Neural-network predictions for real and hypothetical materials (not first-principles results):

| compound | space group | case | method | remark | (0/−) CTL above the VBM [eV] |
|---|---|---|---|---|---|
| monoclinic CuGaSeTe | Cc, #9 | N substitutional on Se | ML-HSE | further charges may be stable | 0.0 |
| cubic hafnium vanadate | Pa-3, #205 | Nb substitutional on Hf | ML-r2SCAN with HSE06 band edges | further charges may be stable | 3.9 |
| orthorhombic ordered Ga₀.₂Al₀.₈Sb | Imm2, #44 | Co substitutional on Al | ML-r2SCAN+rVV10 with HSE06 band edges | further charges may be stable | 0.2 |
| monoclinic dibarium trisilicate | P2₁/c, #14 | B substitutional on Si | ML-r2SCAN with HSE06 band edges | further charges may be stable | 1.9 |
| tetragonal magnesium ditantalate | P4₂/mnm, #136 | W substitutional on Ta | ML-r2SCAN with HSE06 band edges | further charges may be stable | 3.8 |
| Cu2MgSiSe4 | Pmn21 | Li on Mg's site | ML-DD-RSH-CAM | further charges may be stable | 0.3 |
| monoclinic S₆ScTm₃ | C2/m, #12 | Sc vacancy | ML-DD-RSH-CAM | further charges may be stable; 4f levels left out | 1.0 |
| AgGaSiS4 | I-4 | Hf on Ga's site | ML-DD-RSH-CAM | further charges may be stable | 3.6 |